Surrogate-model predictions

PtSi (011) (Pnma) deposited on PtSn (10-10) (P6_3/mmc); ML-r2SCAN+rVV10; work of separation: 2.36 J/m²
Ag (100) (Fm-3m) deposited on SrRuO3 (010) (Pnma); ML-r2SCAN+rVV10; work of separation: 1.71 J/m²
Ba3As2O8 (01-12) (R-3m) deposited on SnO2 (100) (P4_2/mnm); ML-r2SCAN+rVV10; work of separation: 1.15 J/m²
TaB (001) (Cmcm) deposited on Sb2Te3 (0001) (R-3m); ML-r2SCAN+rVV10 (remark: this method failed a lab check: work of separation); work of separation: 1.51 J/m²
TbMg (100) (Pm-3m) deposited on MnTiO3 (01-12) (R-3); ML-r2SCAN+rVV10 (remark: this method failed a lab check: work of separation); work of separation: 3.14 J/m²
Pm-3n Nb3Au(100) on I-43d Y2C3(100); ML-r2SCAN+rVV10; work of separation: 2.69 J/m²
K2Te (111) (Fm-3m) deposited on LaGaO3 (110) (Pnma); ML-r2SCAN+rVV10; work of separation: 0.67 J/m²
TaB (010) (Cmcm) deposited on LiZn (100) (Fd-3m); ML-r2SCAN+rVV10; work of separation: 3.23 J/m²
Pt2Te3 (0001) (R-3m) deposited on V3Sn (100) (Pm-3n); ML-r2SCAN+rVV10; work of separation: 1.86 J/m²
NiGe (101) (Pnma) deposited on NdBO3 (101) (Pnma); ML-r2SCAN+rVV10 (remark: this method failed a lab check: work of separation); work of separation: 0.8 J/m²
YSi2 (001) (I4_1/amd) deposited on ScAl3 (110) (Pm-3m); ML-r2SCAN+rVV10; work of separation: 2.44 J/m²
Li (110)/MnP-type NiGe (011) interface; ML-r2SCAN+rVV10 (remark: this method has passed no lab check, and failed one on pairs that react); work of separation: 2.28 J/m²
Nb3Ge (100) (Pm-3n) deposited on ThN (100) (Fm-3m); ML-r2SCAN+rVV10; work of separation: 2.99 J/m²
MgV2O6 (001) (C2/m) deposited on InBO3 (10-11) (R-3c); ML-r2SCAN+rVV10; work of separation: 1.08 J/m²
TbHg (100) (Pm-3m) deposited on YNi2 (110) (Fd-3m); ML-r2SCAN+rVV10; work of separation: 3.24 J/m²
Hf3AlN (001) (Cmcm) deposited on Ho2O2Se (0001) (P-3m1); ML-r2SCAN+rVV10 (remark: this method failed a lab check: work of separation); work of separation: 2.11 J/m²
RuAl (110) (Pm-3m) deposited on ZnSe2 (110) (Pa-3); ML-r2SCAN+rVV10 (remark: this method failed a lab check: work of separation); work of separation: 2.45 J/m²
BaS (100) (Fm-3m) deposited on AuBr (001) (P4_2/ncm); ML-r2SCAN+rVV10; work of separation: 0.25 J/m²
LaRu2 (100) (Fd-3m) deposited on Co2MnGa (110) (Fm-3m); ML-r2SCAN+rVV10; work of separation: 3.56 J/m²
Cu (111)/scheelite-type BaWO4 (101) interface; ML-r2SCAN+rVV10 (remark: this method failed a lab check: a work of adhesion's change between two substrates); work of separation: 0.5 J/m²
P63/mmc AlTi4N3(0001) on Pm-3m TbZn(111); ML-r2SCAN+rVV10; work of separation: 3.31 J/m²
Nb3Au (110) (Pm-3n) deposited on Sc2S3 (001) (Fddd); ML-r2SCAN+rVV10 (remark: this method failed a lab check: work of separation); work of separation: 2.25 J/m²
Nb2Se (100) (C2/m) deposited on Co2AlSi2 (11-20) (P-3m1); ML-r2SCAN+rVV10; work of separation: 2.42 J/m²
C2/m Sr2Ru3O10(100) on R-3c ScBO3(10-11); ML-r2SCAN+rVV10 (remark: this method failed a lab check: work of separation); work of separation: 0.77 J/m²
Y2O3 (110) (Ia-3) deposited on LaAlO3 (110) (Pm-3m); ML-r2SCAN+rVV10; work of separation: 1.7 J/m²
MoSe2 (0001) (P6_3/mmc) deposited on KTbS2 (10-14) (R-3m); ML-r2SCAN+rVV10; work of separation: 0.28 J/m²
Mo2GaC (0001) (P6_3/mmc) deposited on NbAs (001) (I4_1md); ML-r2SCAN+rVV10; work of separation: 5.06 J/m²
PtSn2 (111) (Fm-3m) deposited on Ca4As2O (001) (I4/mmm); ML-r2SCAN+rVV10 (remark: this method failed a lab check: work of separation); work of separation: 0.83 J/m²
PtSi (011) (Pnma) deposited on Sr2B2O5 (101) (P2_1/c); ML-r2SCAN+rVV10 (remark: this method failed a lab check: work of separation); work of separation: 1.2 J/m²
TiSe2 (0001) (P-3m1) deposited on TmNiSb (110) (F-43m); ML-r2SCAN+rVV10 (remark: this method failed a lab check: work of separation); work of separation: 1.29 J/m²
P63/mmc Sr(10-10) on Pmmn Cu3Ge(100); ML-r2SCAN+rVV10; work of separation: 1.77 J/m²
Sb (0001) (R-3m) deposited on Ba3MgNb2O9 (0001) (P-3m1); ML-r2SCAN+rVV10 (remark: this method failed a lab check: work of separation); work of separation: 0.42 J/m²